Machine-learning estimates, not calculations

Formula; System; Theory; Migration barrier [eV]
polar orthorhombic HfO₂; diffusion of interstitial Pd, charge state +1; ML-estimated r2SCAN; 1.7